Estimates only: a machine-learned model predicted what each named method would give, and no value below is a calculation or measurement. Some random noise has been added.

The value we adopt for the ML-predicted r2SCAN segregation energy (minimum dopant energy over interface sites minus its energy within the semiconductor) of one Zr atom in an interstitial position at the Si(001) face beneath a layer of Ni3Sb (remark: an idealized interface) is -2.6 eV.
With the ML-predicted r2SCAN functional, the work of separation for an interface holding 1.3e15 Cl atoms per square centimetre between Ag(111) and β-YF3-type YF3(111) (remark: not checked against measurements) works out to 0.1 J/m2.
At the ML-predicted HSE06 level, the pair binding energy (energy of the isolated neutral defects minus that of the neutral pair) for monolayer WSe2 with an adsorbed Ag atom sitting right next to the Fe adatom is 1.6 eV.
Density functional theory with ML-predicted HSE06 puts the pair dissociation energy (energy needed to split the neutral pair into isolated neutral defects) for an added Zr atom on top of the layer directly beside Se occupying one S site in monolayer MoS2 at 1.0 eV.
The solute segregation energy (energy with the dopant at its preferred interface site less that with it in the semiconductor) obtained with ML-predicted r2SCAN for the Ir (fcc)/Ge(001) interface with Te on a host lattice site (remark: an idealized interface) is -1.5 eV.
At the ML-predicted HSE06 level, the pair binding energy for the C_N substitutional defect directly beside interstitial W in GaN (remark: all defects neutral) is 4.0 eV.
For the Mo interstitial bound to a complex of one vacancy and one Bi on adjoining lattice sites in germanium, the ML-predicted HSE06 interstitial binding energy (relative to the existing neutral cluster and a distant neutral interstitial, positive if bound) is about 2.41 eV.
For reference, the ML-predicted r2SCAN dopant segregation energy (positive if the dopant prefers the semiconductor interior to every interface site) for the Se-on-Si substitution located at the Si(111)/Zr2Si boundary (remark: an idealized interface) is -2.17 eV.
Using ML-predicted r2SCAN+rVV10, we find that the relaxed film-substrate work of separation for the Co(0001)/N-ended MoN(11-20) (δ-MoN structure) stack with B at 0.62 monolayer coverage between the layers (remark: this method has passed no lab check, and failed one on pairs that react) is 2.5 J/m2.
As for SiGe, ordered as zinc blende (the real alloy is random) with the Cu interstitial sitting right next to interstitial vanadium, the pair binding energy (energy of the isolated neutral defects minus that of the neutral pair) with ML-predicted HSE06 comes out at 1.0 eV.
In this work, the pairwise binding energy for Ta occupying one W site paired with Ta on the W sublattice at nearest-neighbour distance in WSe2 (P63/mmc) (remark: all defects neutral) at the ML-predicted HSE06 level is about -0.08 eV.
ML-predicted r2SCAN puts the segregation energy (minimum dopant energy over interface sites minus its energy within the semiconductor) for Zn occupying one Si site at the junction of amorphous Zn0.7Zr0.3O1.3 and Si(001) (remark: an idealized interface; a learned potential made the glass) at 0.3 eV.
Within ML-predicted HSE06, the pair binding energy (energy of the isolated neutral defects minus that of the neutral pair) for a pair of adjacent defects in germanium comprising Ta on a host lattice site and the C_Ge substitutional defect comes to about 1.4 eV.
As for the W(110)/rock salt-type NaF(001) interface with Al at a coverage of 3/4 ML (remark: not checked against measurements), the film-substrate work of separation (including relaxation, with the impurity remaining on the surface where it is more stable) with ML-predicted r2SCAN comes out at 0.44 J/m2.
When substitutional H on the Se site next to the Al adatom in monolayer MoSe2 is treated with ML-predicted HSE06, the pairing energy (isolated neutral defects minus neutral pair, positive if bound) is about 1.85 eV.
As for interstitial Ru directly beside interstitial Al in ZrSiO4, the neutral binding energy (referenced to the two isolated neutral defects, positive if pairing is favoured) with ML-predicted HSE06 comes out at -0.42 eV.
Within ML-predicted r2SCAN, the segregation energy per dopant atom for the Ti interstitial placed at the Ru-on-Ge(001) interface (remark: an idealized interface) comes to about -2.2 eV.
We consider an interface holding Cl impurities at 1.1e15 cm⁻² between NiAl(110) and TaN(110) (rock salt structure) (remark: not checked against measurements), for which the ML-predicted r2SCAN relaxed interfacial work of separation is about 1.3 J/m².
